Estimates for ideal, clean interfaces

Compound  Method  Remark  Interfacial work of separation [J/m²]
Pm-3m FeCo(110) on Pm-3m BaSnO3(100)  surrogate r2SCAN+rVV10  this method failed a lab check: work of separation  1.96
cubic BaZrO3(110)/cubic VFeSb(110) interface  surrogate r2SCAN+rVV10  -  2.13
orthorhombic PtGe2(101)/hexagonal CdS(10-10) interface  surrogate r2SCAN+rVV10  this method failed a lab check: work of separation  0.92
rhombohedral CaUO4(01-12)/hexagonal GaN(10-10) interface  surrogate r2SCAN+rVV10  -  1.14